ML estimates for real and hypothetical materials (not first-principles results):

ML-r²SCAN run on Nb₃Ir₂Se₁₀ (space group P3m1) (remark: without LO-TO splitting) finished: top optical phonon = 294 cm⁻¹